Estimated by a model fitted to DFT

At the estimated r2SCAN+rVV10 level, orthorhombic Pd3B(010)/hexagonal Ru2B3(10-12) shows a separation work of 3.42 J/m2. According to estimated r2SCAN+rVV10, I41md NbP(103) on P-3m1 Ta2C(10-10) has a separation work of 4.44 J/m2. At the estimated r2SCAN+rVV10 level, Pbca ZnSb(010) on P4/nmm AgLaOS(102) shows a separation work of 0.68 J/m2. According to estimated r2SCAN+rVV10, P63/mmc Ti2GaC(0001) on R3m BaTiO3(11-20) (remark: this method failed a lab check: work of separation) has a separation work of 2.62 J/m2. According to estimated r2SCAN+rVV10, Fm-3m Cu(111) on Fm-3m RbI(110) (remark: this method failed a lab check: work of separation) has a separation work of 0.45 J/m2. According to estimated r2SCAN+rVV10, I4/mcm TiSb2(110) on C2/c Pd5B2(201) has a separation work of 2.58 J/m2. According to estimated r2SCAN+rVV10, C15 ZrW2(110)/fcc Pt(110) has a separation work of 6.89 J/m2. According to estimated r2SCAN+rVV10, P6/mmm ScB2(0001) on P63/mmc Hf(0001) has a separation work of 8.5 J/m2. According to estimated r2SCAN+rVV10, Pm-3m Ti3AlN(111) on I4/mmm Pa(110) has a separation work of 3.77 J/m2. According to estimated r2SCAN+rVV10, monoclinic Y2Si2O7(110)/β-YSF(0001) has a separation work of 1.5 J/m2. According to estimated r2SCAN+rVV10, R-3m PtCoO2(01-12) on Cmcm Pd3Te2(110) has a separation work of 1.49 J/m2. At the estimated r2SCAN+rVV10 level, fluorite-type HgF2(111)/orthorhombic Sr2PdO3(001) shows a separation work of 1.24 J/m2.